# Values estimated by a neural network for real and hypothetical materials

Crystal & Symmetry & Case & Method & Remark & Result \\
\hline
β-W & - & single ruthenium impurity atom & ML-DFT-r2SCAN & - & heat of solution from its element 0.1 eV \\
crystalline Ta$_{3}$WN$_{4}$ deposited on hafnium oxide, interfacial oxygen 7 nm⁻² & - & - & ML-DFT-r2SCAN & a learned potential made the glass; this method failed a lab check & effective work function 5.2 eV \\
Sc$_{4}$C$_{2}$P & Cmcm & scandium–phosphorus anti-site defect pair, charge: 0 & ML-DFT-r2SCAN & - & energy to exchange two nearby atoms 6.2 eV \\
Sr3HfMgBe2Pd2 & Pnma & - & ML-DFT-r2SCAN & - & predicted band gap 0.0 eV \\
SrRhOsSi2 & I-4m2 & - & ML-DFT-HSE06 & - & predicted band gap 0.0 eV \\
Hf$_{10}$Ga$_{6}$C & P$\bar{3}$1m & (10$\bar{1}$1) surface plane & ML-DFT-r2SCAN & - & surface energy 2.0 J/m² \\
NbSi$_{2}$ & I$\bar{4}$3d & (100) surface plane & ML-DFT-PBEsol & - & surface energy 2.2 J/m² \\
a-As$_{18}$Ge$_{4}$Te$_{78}$ & - & - & ML-r²SCAN with HSE06's shift & a learned potential made the glass; this method failed a lab check & predicted Tauc gap 0.6 eV \\
Fe$_{6}$Sn$_{2}$N & P$\bar{4}$m2 & - & ML-DFT-r2SCAN & - & predicted band gap 0.0 eV \\
SrSn$_{x}$Ti$_{1-x}$O$_{3}$ (x = 0.5)–KTa$_{x}$Nb$_{1-x}$O$_{3}$ (x = 0.5) heterointerface, (001) orientation, at the in-plane lattice constant of KTa$_{0.5}$Nb$_{0.5}$O$_{3}$ & - & - & an ML model of a dielectric-dependent hybrid + spin-orbit coupling & this method failed a lab check & hole barrier from the first layer into the second -0.2 eV \\
MgAs$_{4}$(100) (P4$_{1}$2$_{1}$2) contacted by Pd$_{5}$B$_{2}$(100) (C2/c) & - & - & ML-r²SCAN+rVV10 with HSE06 band edges & this method failed a lab check & electron barrier 0.9 eV \\
CsRbZnAuF$_{8}$ & Pmma & - & ML-r²SCAN and HSE06 & - & electronic permittivity 2.5 \\
MoN on BAs(001) & - & - & ML-DFT-r2SCAN & - & interface energy -2.5 J/m² \\
RaIn$_{2}$Po$_{4}$ & I422 & (101) surface plane & ML-r²SCAN+rVV10 & - & surface energy 0.4 J/m² \\
BeS & F$\bar{4}$3m & - & ML-DFT-r2SCAN & - & mean linear thermal expansion at 300 K 7 ppm/K \\
Cd$_{5}$PoTe$_{4}$ & R3m & - & ML-DFT-r2SCAN & - & mean lattice thermal conductivity with one isotope of each element at 300 K by the Boltzmann equation in r2SCAN 3.0 W/(m K) \\